* β-In0.5Ga1.5O3/β-Al0.5In0.25Ga1.25O3 on β-Ga2O3(010): an ML model of a dielectric-dependent hybrid+SOC (remark: this method failed a lab check) conduction-band edge of β-Al$_{0.5}$In$_{0.25}$Ga$_{1.25}$O$_3$ above that of β-In$_{0.5}$Ga$_{1.5}$O$_3$ 0.73 eV
* β-Al$_{0.25}$In$_{0.25}$Ga$_{1.5}$O$_3$/β-Al$_{1.25}$In$_{0.5}$Ga$_{0.25}$O$_3$ heterostructure, pseudomorphic on β-Ga$_2$O$_3$(010): an ML model of a dielectric-dependent hybrid+SOC (remark: this method failed a lab check) conduction-band edge of β-Al$_{1.25}$In$_{0.5}$Ga$_{0.25}$O$_3$ above that of β-Al$_{0.25}$In$_{0.25}$Ga$_{1.5}$O$_3$ 0.41 eV
* SrHfO3/CaSnO3 on CaTiO3(001): an ML model of a dielectric-dependent hybrid+SOC (remark: this method failed a lab check) conduction-band edge of CaSnO$_3$ above that of SrHfO$_3$ -1.37 eV
* β-Y$_{1.25}$In$_{0.25}$Lu$_{0.5}$O$_3$/β-Al$_x$In$_{1-x}$GaO$_3$ (x = 0.5) heterostructure, pseudomorphic on β-In$_{0.25}$Ga$_{1.75}$O$_3$(−201): an ML model of a dielectric-dependent hybrid+SOC (remark: this method failed a lab check) conduction-band edge of β-Al$_{0.5}$In$_{0.5}$GaO$_3$ above that of β-Y$_{1.25}$In$_{0.25}$Lu$_{0.5}$O$_3$ -1.62 eV
* β-(Al$_x$Ga$_{1-x}$)$_2$O$_3$ (x = 0.375)/β-AlIn$_x$Ga$_{1-x}$O$_3$ (x = 0.5) heterostructure, pseudomorphic on β-Al$_{1.5}$Ga$_{0.5}$O$_3$(010): an ML model of a dielectric-dependent hybrid+SOC (remark: this method failed a lab check) conduction-band edge of β-AlIn$_{0.5}$Ga$_{0.5}$O$_3$ above that of β-Al$_{0.75}$Ga$_{1.25}$O$_3$ -0.94 eV
* CaSnO3/LaSc0.75Lu0.25O3 on Ba0.5Ca0.5HfO3(001): an ML model of a dielectric-dependent hybrid+SOC (remark: this method failed a lab check) conduction-band edge of LaSc$_{0.75}$Lu$_{0.25}$O$_3$ above that of CaSnO$_3$ 2.66 eV
* β-Al$_x$In$_{1-x}$GaO$_3$ (x = 0.75)/β-(Al$_x$Ga$_{1-x}$)$_2$O$_3$ (x = 0.375) heterostructure, pseudomorphic on β-Al$_{0.5}$Ga$_{1.5}$O$_3$(010): an ML model of a dielectric-dependent hybrid+SOC (remark: this method failed a lab check) conduction-band edge of β-Al$_{0.75}$Ga$_{1.25}$O$_3$ above that of β-Al$_{0.75}$In$_{0.25}$GaO$_3$ 0.30 eV
* LaScO$_3$/YGa$_x$Lu$_{1-x}$O$_3$ (x = 0.75) heterostructure, pseudomorphic on K$_{0.5}$Ag$_{0.5}$NbO$_3$(001): an ML model of a dielectric-dependent hybrid+SOC (remark: this method failed a lab check) conduction-band edge of YGa$_{0.75}$Lu$_{0.25}$O$_3$ above that of LaScO$_3$ -0.19 eV
* BiGaO$_3$/SrSnO$_3$ heterostructure, pseudomorphic on PrScO$_3$(001): an ML model of a dielectric-dependent hybrid+SOC (remark: this method failed a lab check) conduction-band edge of SrSnO$_3$ above that of BiGaO$_3$ -0.14 eV
* SrSn$_x$Ti$_{1-x}$O$_3$ (x = 0.5)/NaTaO$_3$ heterostructure, pseudomorphic on KTa$_{0.5}$Sb$_{0.5}$O$_3$(001): an ML model of a dielectric-dependent hybrid+SOC (remark: this method failed a lab check) conduction-band edge of NaTaO$_3$ above that of SrSn$_{0.5}$Ti$_{0.5}$O$_3$ -0.96 eV
* KNbO$_3$/Ba$_x$Sr$_{1-x}$TiO$_3$ (x = 0.5) heterostructure, pseudomorphic on LaAl$_{0.25}$Sc$_{0.75}$O$_3$(001): an ML model of a dielectric-dependent hybrid+SOC (remark: this method failed a lab check) conduction-band edge of Ba$_{0.5}$Sr$_{0.5}$TiO$_3$ above that of KNbO$_3$ 0.52 eV
* β-AlGaO$_3$/β-(In$_x$Ga$_{1-x}$)$_2$O$_3$ (x = 0.125) heterostructure, pseudomorphic on β-Ga$_2$O$_3$(−201): an ML model of a dielectric-dependent hybrid+SOC (remark: this method failed a lab check) conduction-band edge of β-In$_{0.25}$Ga$_{1.75}$O$_3$ above that of β-AlGaO$_3$ -0.88 eV
* CaGeO$_3$/LaScO$_3$ heterostructure, pseudomorphic on AgNbO$_3$(001): an ML model of a dielectric-dependent hybrid+SOC (remark: this method failed a lab check) conduction-band edge of LaScO$_3$ above that of CaGeO$_3$ 2.80 eV
* PbSnO$_3$/YInO$_3$ heterostructure, pseudomorphic on SrSnO$_3$(001): an ML model of a dielectric-dependent hybrid+SOC (remark: this method failed a lab check) conduction-band edge of YInO$_3$ above that of PbSnO$_3$ 1.28 eV
* β-Al$_{0.25}$In$_{0.5}$Ga$_{1.25}$O$_3$/β-Al$_x$In$_{1-x}$GaO$_3$ (x = 0.75) heterostructure, pseudomorphic on β-In$_{0.25}$Ga$_{1.75}$O$_3$(010): an ML model of a dielectric-dependent hybrid+SOC (remark: this method failed a lab check) conduction-band edge of β-Al$_{0.75}$In$_{0.25}$GaO$_3$ above that of β-Al$_{0.25}$In$_{0.5}$Ga$_{1.25}$O$_3$ 0.75 eV
* K$_x$Ag$_{1-x}$TaO$_3$ (x = 0.5)/BiScO$_3$ heterostructure, pseudomorphic on KTa$_{0.25}$Sb$_{0.75}$O$_3$(001): an ML model of a dielectric-dependent hybrid+SOC (remark: this method failed a lab check) conduction-band edge of BiScO$_3$ above that of K$_{0.5}$Ag$_{0.5}$TaO$_3$ 0.69 eV
* Sr$_x$Pb$_{1-x}$TiO$_3$ (x = 0.5)/KNbO$_3$ heterostructure, pseudomorphic on GdScO$_3$(001): an ML model of a dielectric-dependent hybrid+SOC (remark: this method failed a lab check) conduction-band edge of KNbO$_3$ above that of Sr$_{0.5}$Pb$_{0.5}$TiO$_3$ -0.62 eV
* KNb$_x$Sb$_{1-x}$O$_3$ (x = 0.25)/Ca$_x$Pb$_{1-x}$ZrO$_3$ (x = 0.5) heterostructure, pseudomorphic on LaInO$_3$(001): an ML model of a dielectric-dependent hybrid+SOC (remark: this method failed a lab check) conduction-band edge of Ca$_{0.5}$Pb$_{0.5}$ZrO$_3$ above that of KNb$_{0.25}$Sb$_{0.75}$O$_3$ 3.08 eV
* KNbO$_3$/Ba$_x$Ca$_{1-x}$HfO$_3$ (x = 0.5) heterostructure, pseudomorphic on NaTa$_{0.5}$Sb$_{0.5}$O$_3$(001): an ML model of a dielectric-dependent hybrid+SOC (remark: this method failed a lab check) conduction-band edge of Ba$_{0.5}$Ca$_{0.5}$HfO$_3$ above that of KNbO$_3$ 2.76 eV
* Ca0.5Pb0.5Zr0.5Hf0.5O3/LaScO3 on SrSnO3(001): an ML model of a dielectric-dependent hybrid+SOC (remark: this method failed a lab check) conduction-band edge of LaScO$_3$ above that of Ca$_{0.5}$Pb$_{0.5}$Zr$_{0.5}$Hf$_{0.5}$O$_3$ 0.65 eV
* KNbO$_3$/PbSnO$_3$ heterostructure, pseudomorphic on KTaO$_3$(001): an ML model of a dielectric-dependent hybrid+SOC (remark: this method failed a lab check) conduction-band edge of PbSnO$_3$ above that of KNbO$_3$ 0.67 eV
* β-Bi$_2$O$_3$/β-Al$_{0.25}$In$_{0.25}$Ga$_{1.5}$O$_3$ heterostructure, pseudomorphic on β-Al$_{0.25}$In$_{0.5}$Ga$_{1.25}$O$_3$(001): an ML model of a dielectric-dependent hybrid+SOC (remark: this method failed a lab check) conduction-band edge of β-Al$_{0.25}$In$_{0.25}$Ga$_{1.5}$O$_3$ above that of β-Bi$_2$O$_3$ 0.75 eV
* La$_x$Y$_{1-x}$ScO$_3$ (x = 0.5)/Ba$_{0.5}$Sr$_{0.5}$Sn$_{0.5}$Ti$_{0.5}$O$_3$ heterostructure, pseudomorphic on SrTiO$_3$(001): an ML model of a dielectric-dependent hybrid+SOC (remark: this method failed a lab check) conduction-band edge of Ba$_{0.5}$Sr$_{0.5}$Sn$_{0.5}$Ti$_{0.5}$O$_3$ above that of La$_{0.5}$Y$_{0.5}$ScO$_3$ -1.47 eV
* Ba$_{0.5}$Ca$_{0.5}$Hf$_{0.25}$Sn$_{0.75}$O$_3$/LaScO$_3$ heterostructure, pseudomorphic on Ba$_{0.5}$Pb$_{0.5}$TiO$_3$(001): an ML model of a dielectric-dependent hybrid+SOC (remark: this method failed a lab check) conduction-band edge of LaScO$_3$ above that of Ba$_{0.5}$Ca$_{0.5}$Hf$_{0.25}$Sn$_{0.75}$O$_3$ 1.75 eV